Output of a DFT surrogate (not calculations).

crystal & symmetry & system & functional & result \\
\hline
CuZn2V2O8 & P-1 & - & ML-r2SCAN+U & shear modulus 37.6 GPa \\
(1 1 3)-oriented InZr$_{4}$C$_{2}$ surface & Cmcm & - & ML-r2SCAN & surface energy 1.83 J/m² \\
(1 $\bar{1}$ 2)-oriented Bi$_{2}$IrO$_{7}$ surface & P1 & - & ML-r2SCAN+rVV10 & surface energy 0.72 J/m² \\
Mg3Sc2TaN6 & C2/m & - & ML-r2SCAN & estimated band gap 0.00 eV \\
(1 0 0)-oriented B2 FeV surface & - & - & ML-r2SCAN & surface energy 2.72 J/m² \\
Rb2Ba2Gd3LuO9 & P2/m & - & ML-HSE06 & electronic permittivity 3.58 \\
Ba2PaBi3 & C2/m & - & ML-r2SCAN & electronic permittivity by r2SCAN 14.8 \\
Mg$_{8}$MoTi$_{7}$ & Fm$\bar{3}$m & neutral Mg vacancy ($\mathrm{V_{Mg}}$), Mg-rich & ML-r2SCAN & formation energy 1.22 eV \\